Surrogate-model predictions

Compound, Space group, Case, Theory, Result
HfO2, Pca21, 1NN complex of the N interstitial with Si substituting for O, ML-HSE06, binding energy (positive if they attract) (Fermi level at the conduction band's bottom) 0.18 eV
wurtzite GaN, -, manganese replacing a gallium atom paired with phosphorus on the nitrogen site, surrogate HSE06, binding energy for all-neutral constituents 0.64 eV